Read every value below as a machine-learned estimate of what the stated method would give, not as a calculation or measurement. Some random noise has been added.

For the Cu(111)/MoB$_{2}$(10$\bar{1}$4) (rhombohedral MoB$_{2}$ structure) junction incorporating 2.9 atoms of Cr per square nanometre (remark: not checked against measurements), estimated r²SCAN gives the interfacial work of separation (both surfaces relaxed, impurity retained by the one that binds it more strongly) as 2.51 J/m^2.
In the case of Au(111) on Sr-terminated SrHfO$_{3}$(101) (orthorhombic perovskite structure) with F impurities at 5.3e14 cm⁻² trapped beneath the film (remark: this method failed a lab check: a work of adhesion's change between two substrates), the relaxed interfacial work of separation from estimated r2SCAN+rVV10 is 1.2 J/m^2.
In the estimated r2SCAN+rVV10 description of the Cd(0001)/SnO(001) (litharge structure) junction incorporating B at a dose of 1.0e15 cm^-2 (remark: this method failed a lab check: a work of adhesion's change between two substrates), the separation energy per unit area (after relaxation, impurity kept on the side that minimizes the energy) is about 0.4 J/m^2.
Estimated relaxed separation work (lower of the values for leaving the impurity on the film or on the substrate) for the Mo(110)/TiN(110) (rock salt structure) interface with 1.4e15 O atoms per square centimetre (remark: this method has passed no lab check, and failed one on pairs that react) (estimated r2SCAN+rVV10): about 2.9 J/m^2.
Next is Pt(001) on PdCoO$_{2}$(01$\bar{1}$2) (delafossite structure) with S at an areal density of 11.6 nm^-2 where the two meet (remark: this method has passed no lab check, and failed one on pairs that react), where estimated r2SCAN+rVV10 puts the separation energy per unit area (after relaxation, impurity kept on the side that minimizes the energy) at 1.0 J/m^2.
Question: For Ru(0001)/HfO$_{2}$($\bar{1}$11) (baddeleyite structure) with 0.43 ML of Zr between film and substrate (remark: not checked against measurements), what is the separation energy per unit area (after relaxation, impurity kept on the side that minimizes the energy) in estimated r²SCAN? Answer: 1.4 J/m^2.
Checked the estimated r²SCAN relaxed interfacial work of separation for NiSi(011) (MnP structure) coated with Cu(001), with Zr impurities at 1.2e15 cm⁻² at the boundary (remark: not checked against measurements) and got 3.13 J/m^2.
For Bi(0001) on NiSi$_{2}$(110) (fluorite structure) with H at a coverage of 1.57 ML where the two meet (remark: not checked against measurements), estimated r²SCAN gives the relaxed interfacial work of separation as 0.2 J/m^2.
Method: estimated r²SCAN; property: impurity-modified work of separation; structure: Mo(110) deposited over a sheet density of 9.8e14 C atoms per cm² on LaScO$_{3}$(100) (orthorhombic perovskite structure) (remark: not checked against measurements); value: about 0.5 J/m^2.
Density functional theory with estimated r2SCAN+rVV10 puts the relaxed separation energy per unit area for TiO$_{2}$(101) (rutile structure) coated with Re(0001), with 4.0e14 F atoms per square centimetre at the boundary (remark: this method failed a lab check: a work of adhesion's change between two substrates) at 1.5 J/m^2.
Within estimated r2SCAN+rVV10, the interfacial work of separation (both surfaces relaxed, impurity retained by the one that binds it more strongly) for Ni(001) in contact with SrO-terminated SrTiO$_{3}$(001) (cubic perovskite structure) across an interface containing F at 0.15 monolayer coverage (remark: this method failed a lab check: a work of adhesion's change between two substrates) comes to 1.1 J/m^2.
